Surrogate-model predictions:

ML-r2SCAN with HSE06 band edges run on YCuPoSe [P4/nmm], Po vacancy (remark: further charges may be stable) finished: (0/+) charge transition level above the VBM = 0.34 eV
ML-r²SCAN run on LiAgPdCl6 [P-31c] finished: predicted bandgap energy = 0.77 eV
ML-r2SCAN with HSE06 band edges run on Nb₄N₅ deposited on H-terminated diamond(001) (remark: this method failed a lab check) finished: electron injection barrier = 4.44 eV
ML-r2SCAN+rVV10 with HSE06 band edges run on P-6m2 WC(10-11) on F-43m CdTe(100), fit 2 (remark: this method failed a lab check) finished: electron injection barrier = 0.38 eV
ML-r2SCAN with HSE06 band edges run on Rh₂Sn deposited on AlGaAs₂(001) (remark: this method failed a lab check) finished: electron injection barrier = 0.97 eV
an ML model of a dielectric-dependent hybrid+SOC run on junction between SrSnO₃ and AgTaO₃ on a (001) SrSnO₃ substrate (remark: this method failed a lab check) finished: ΔEc (AgTaO₃ relative to SrSnO₃) = 0.10 eV
ML-r²SCAN run on MgPt₂B₂ [I4/mmm, #139] finished: formation enthalpy = -0.35 eV/atom
ML-HSE run on SrGa₂As₂O [Pmn2₁, #31] finished: predicted bandgap energy = 1.76 eV